These calculated values have been blurred a little, so none is exact

## diamond cubic elemental silicon, V_Si–Sb_Si
approximate DFT-HSE06 results
association energy for neutral pair from neutral constituents (positive if bound): 1.68 eV

## baddeleyite (zirconium(IV) oxide), V_Zr–Si_Zr
approximate DFT-HSE06 results
remark: the host may rearrange around Si_Zr–v_Zr(0); the host may rearrange around v_Zr(0); v_Zr can rearrange into a lower defect
association energy for Si_Zr[0] + V_Zr[0] ⇌ (Si_Zr-V_Zr)[0] (positive if bound): 0.38 eV

## zinc-blende SiGe (space group F-43m), B on Si's site next to interstitial F, an ordered alloy
approximate DFT-HSE06 results
remark: B_Si–F_i(0) can rearrange into a lower defect; B_Si–F_i can rearrange into a lower defect; B_Si(-1) can rearrange into a lower defect; F_i(+1) can rearrange into a lower defect; F_i can rearrange into a lower defect
association energy for B_Si[-1] + F_i[+1] ⇌ (B_Si-F_i)[0] (positive if bound): 0.77 eV

## 4H-carborundum (space group P63mc), F_i–P_Si
approximate DFT-HSE06 results
association energy for n-type limit, E_F = E_c (positive if bound): 0.46 eV

## wurtzite AlN (space group P63mc), Ga on Al's site next to Zr on Al's site
approximate DFT-HSE06 results
association energy for Ga_Al[0] + Zr_Al[0] ⇌ (Ga_Al-Zr_Al)[0] (positive if bound): -0.23 eV

## hafnon (hafnium(IV) silicate), P_Si–La_Hf
approximate DFT-HSE06 results
association energy for neutral pair from neutral constituents (positive if bound): 6.42 eV

## monoclinic hafnium(IV) oxide, Si_Hf–Al_Hf
approximate DFT-HSE06 results
remark: the host may rearrange around Al_Hf–Si_Hf(+1)
association energy for Al_Hf[0] + Si_Hf[+1] ⇌ (Al_Hf-Si_Hf)[+1] (positive if bound): 0.72 eV

## monoclinic gallium sesquioxide, Zr_Ga–Be_Ga
approximate DFT-HSE06 results
association energy for neutral pair from neutral constituents (positive if bound): 3.63 eV